Approximate values: calculated results with some random noise added.

For a system consisting of vacancy-assisted diffusion of substitutional sulfur on oxygen sites in monoclinic zirconia (neutral) (remark: In HSE06, in the smaller cell, the end of a hop relaxed to below the form that HSE06's barrier counts from, so that barrier may be too low by about 0.1 eV), the approximate r²SCAN upper bound on the 3D migration barrier is about 2.9 eV.
In approximate r²SCAN, the upper bound on the 3D migration barrier associated with interstitial lithium diffusion in α-quartz silica (+1 charge state) is about 1.2 eV.
Turning to interstitial carbon diffusion in bulk 2H-molybdenum disulfide (neutral), the approximate r²SCAN upper bound on the 3D migration barrier amounts to about 2.8 eV.
The upper bound on the 3D migration barrier for vacancy-assisted diffusion of substitutional fluorine on oxygen sites in θ-alumina (+1 charge state) (remark: At the highest saddle the closed shell isn't the lowest electronic state), according to approximate r²SCAN, is 5.1 eV.
Based on approximate r²SCAN, the upper bound on the 3D migration barrier for interstitial lithium diffusion in monoclinic hafnium oxide (+1 charge state) is estimated at about 2.7 eV.
The upper bound on the 3D migration barrier obtained with approximate r²SCAN for interstitial silicon diffusion in gallium nitride (+4 charge state) (remark: In r2SCAN another form that isn't compact lies up to 0.1 eV below the one that the barrier counts from) is 1.8 eV.
The entry for Ti migration by the vacancy mechanism in HfO2 (Pca21, polar orthorhombic, on Hf's site, paired with a vacancy of Hf, charge -4) records the approximate r²SCAN upper-bound migration barrier for 2D percolation within the (0 1 0) plane as about 2.8 eV.
